At the ML-DFT (r2SCAN) level, Bi<sub>2</sub>Ga<sub>2</sub>O<sub>7</sub>Ra (C2) shows a maximum effective transverse piezoelectric coefficient e<sub>31</sub>,f of 0.42 C m⁻².
At the ML-r²SCAN+rVV10 and r²SCAN level, Ag<sub>2</sub>CdS<sub>3</sub>SiTe (Cm) shows a maximum effective transverse piezoelectric coefficient e<sub>31</sub>,f of 0.360 C m⁻².
At the ML-r²SCAN+rVV10 and r²SCAN level, In<sub>2</sub>MgSe<sub>4</sub> (I-4) shows a maximum effective transverse piezoelectric coefficient e<sub>31</sub>,f of 0.262 C m⁻².
At the ML-DFT (r2SCAN) level, Ga<sub>2</sub>SSn (I-42d) shows a maximum effective transverse piezoelectric coefficient e<sub>31</sub>,f of 0.53 C m⁻².
According to ML-DFT (r2SCAN), MnBe3Re2O11 (P21) has a maximum effective transverse piezoelectric coefficient e<sub>31</sub>,f of 0.43 C m⁻².
According to ML-DFT (r2SCAN), Bi<sub>7</sub>Nb<sub>3</sub>O<sub>18</sub> (P1) has a maximum effective transverse piezoelectric coefficient e<sub>31</sub>,f of 1.73 C m⁻².
According to ML-r²SCAN+rVV10 and r²SCAN, AgS<sub>8</sub>Y<sub>5</sub> (P-42m) has a maximum effective transverse piezoelectric coefficient e<sub>31</sub>,f of 0.51 C m⁻².
At the ML-PBEsol+U level, CrSnIrO6 (P42nm) shows a maximum effective transverse piezoelectric coefficient e<sub>31</sub>,f of 0.290 C m⁻².
According to ML-DFT (r2SCAN), CdGeNa<sub>2</sub>Se<sub>4</sub> (I-42m) has a maximum effective transverse piezoelectric coefficient e<sub>31</sub>,f of 0.71 C m⁻².
At the ML-r²SCAN+rVV10 and r²SCAN level, Ag<sub>2</sub>HfS<sub>4</sub>Sr (Pm) shows a maximum effective transverse piezoelectric coefficient e<sub>31</sub>,f of 0.79 C m⁻².
According to ML-DFT (r2SCAN), As<sub>4</sub>CdGe<sub>2</sub>Mg (I-4) has a maximum effective transverse piezoelectric coefficient e<sub>31</sub>,f of 0.103 C m⁻².
According to ML-DFT (r2SCAN), Al<sub>2</sub>As<sub>7</sub>Ga<sub>3</sub>Zn<sub>3</sub> (P-43m) has a maximum effective transverse piezoelectric coefficient e<sub>31</sub>,f of 0.181 C m⁻².
At the ML-DFT (r2SCAN) level, Na5Ho4Si4Se16F (I-4) shows a maximum effective transverse piezoelectric coefficient e<sub>31</sub>,f of 0.52 C m⁻².
According to ML-DFT (r2SCAN), HfTiO4 (P1) has a maximum effective transverse piezoelectric coefficient e<sub>31</sub>,f of 1.36 C m⁻².
According to ML-r²SCAN+U and HSE06, AlCrHfO<sub>5</sub> (Cmc2<sub>1</sub>) has a maximum effective transverse piezoelectric coefficient e<sub>31</sub>,f of 0.50 C m⁻².
At the ML-DFT (r2SCAN) level, CdCl<sub>5</sub>Sb (Cc) shows a maximum effective transverse piezoelectric coefficient e<sub>31</sub>,f of 0.275 C m⁻².
At the ML-r²SCAN+rVV10 and r²SCAN level, C4H6FP3Zn (I-42d) shows a maximum effective transverse piezoelectric coefficient e<sub>31</sub>,f of 0.078 C m⁻².
At the ML-DFT (r2SCAN) level, As<sub>2</sub>CaSrZn (Cmc2<sub>1</sub>) shows a maximum effective transverse piezoelectric coefficient e<sub>31</sub>,f of 1.25 C m⁻².
According to ML-DFT (r2SCAN), wurtz-stannite CdCu<sub>2</sub>Se<sub>4</sub>Si has a maximum effective transverse piezoelectric coefficient e<sub>31</sub>,f of 0.209 C m⁻².
At the ML-r²SCAN+rVV10 and r²SCAN level, Al2SbP (I-42d) shows a maximum effective transverse piezoelectric coefficient e<sub>31</sub>,f of 0.054 C m⁻².
According to ML-PBEsol+U, MnO<sub>6</sub>RuSn (P4<sub>2</sub>nm) has a maximum effective transverse piezoelectric coefficient e<sub>31</sub>,f of 0.242 C m⁻².
According to ML-DFT (r2SCAN), Sb<sub>2</sub>Sr<sub>2</sub>Zn (C2) has a maximum effective transverse piezoelectric coefficient e<sub>31</sub>,f of 1.27 C m⁻².
At the ML-DFT (r2SCAN) level, O<sub>7</sub>Zn<sub>3</sub>Zr<sub>2</sub> (Cmc2<sub>1</sub>) shows a maximum effective transverse piezoelectric coefficient e<sub>31</sub>,f of 1.64 C m⁻².
At the ML-r²SCAN+rVV10 and PBEsol+U level, BaSc2ZnCo2Se7 (Pm) shows a maximum effective transverse piezoelectric coefficient e<sub>31</sub>,f of 0.315 C m⁻².
According to ML-r²SCAN+rVV10 and r²SCAN, OSeTe<sub>2</sub>Zn<sub>4</sub> (P1) has a maximum effective transverse piezoelectric coefficient e<sub>31</sub>,f of 0.183 C m⁻².
At the ML-r²SCAN+U and HSE06 level, CaTa2Se4 (C2221) shows a maximum effective transverse piezoelectric coefficient e<sub>31</sub>,f of 0.233 C m⁻².
At the ML-r²SCAN+rVV10 and r²SCAN level, Al<sub>2</sub>AsBi (I-42d) shows a maximum effective transverse piezoelectric coefficient e<sub>31</sub>,f of 0.135 C m⁻².
At the ML-DFT (r2SCAN) level, InO<sub>3</sub>Sb (R3m) shows a maximum effective transverse piezoelectric coefficient e<sub>31</sub>,f of 1.37 C m⁻².
At the ML-r²SCAN+U and HSE06 level, FeGaO<sub>5</sub>Ti (Cmc2<sub>1</sub>) shows a maximum effective transverse piezoelectric coefficient e<sub>31</sub>,f of 0.39 C m⁻².
According to ML-r²SCAN+rVV10 and r²SCAN, SnTe<sub>4</sub>Zn<sub>2</sub> (I-42m) has a maximum effective transverse piezoelectric coefficient e<sub>31</sub>,f of 0.089 C m⁻².
According to ML-DFT (r2SCAN), Br<sub>3</sub>GaO<sub>9</sub> (P6<sub>3</sub>) has a maximum effective transverse piezoelectric coefficient e<sub>31</sub>,f of 0.231 C m⁻².
According to ML-r²SCAN+rVV10 and r²SCAN, C<sub>4</sub>H<sub>6</sub>FN<sub>3</sub>In (I-42d) has a maximum effective transverse piezoelectric coefficient e<sub>31</sub>,f of 0.107 C m⁻².